tetragonal Rh3Ga in P4/mmm, (001)-oriented surface
functional: ML-r²SCAN
vacuum work function: 4.54 eV